# ML estimates for materials that may not exist (not first-principles results)

At the ML-r2SCAN+U level, Zr14Mo5O41 (space group R3, no. 146) shows a calculated density of 5.79 g/cc.
According to ML-r²SCAN, Dy2SnS5 (space group Pnma, no. 62) has a splitting of the top two valence bands of 0.051 eV.
According to ML-r²SCAN, Cr3C2 (space group Pnma, no. 62) has a C33 of 443 GPa.
According to ML-r2SCAN+rVV10 shifted to the HSE06 gap, C9H11As3In2 (space group P-1) has an Abbe number of 11.6.